Calculated results with some random noise added

We ran approximate HSE on a F_O-Sc_Hf pair in ferroelectric orthorhombic hafnium(IV) oxide and found that its association energy (neutral pair from neutral constituents, energy cost of separating the pair) is 6.05 eV.